Estimates for ideal, clean interfaces

{"formula": "Pd(001) on VSi2(0001) (C40 structure)", "xc": "estimated r²SCAN+rVV10", "remark": "this method has passed no lab check, and failed one on pairs that react", "work of separation [J m⁻²]": 4.54}
{"formula": "TaB(101) (CrB type)–Pt(111) interface", "xc": "estimated r²SCAN+rVV10", "remark": "this method has passed no lab check, and failed one on pairs that react", "work of separation [J m⁻²]": 5.15}
{"formula": "CaSnO3(001) (orthorhombic perovskite type)–Ga(010) interface", "xc": "estimated r²SCAN+rVV10", "remark": "this method failed a lab check: a work of adhesion's change between two substrates", "work of separation [J m⁻²]": 1.52}
{"formula": "P6422 TaSi2(10-11) on R-3m KTbS2(0001)", "xc": "estimated r²SCAN+rVV10", "remark": "this method failed a lab check: work of separation", "work of separation [J m⁻²]": 0.42}
{"formula": "Cmcm ZrGe2(021)/P4_2/mnm MnO2(100) interface", "xc": "estimated r²SCAN+rVV10", "remark": "this method failed a lab check: work of separation", "work of separation [J m⁻²]": 1.88}
{"formula": "I4/mcm Zr2Si(101)/Pnma HfSi(210) interface", "xc": "estimated r²SCAN+rVV10", "work of separation [J m⁻²]": 2.97}
{"formula": "Fm-3m Cu(100) on I4/mmm In(001)", "xc": "estimated r²SCAN+rVV10", "work of separation [J m⁻²]": 2.11}
{"formula": "Pm-3m ErMg(110)/Cc Cu2GeS3(010) interface", "xc": "estimated r²SCAN+rVV10", "remark": "this method failed a lab check: work of separation", "work of separation [J m⁻²]": 2.7}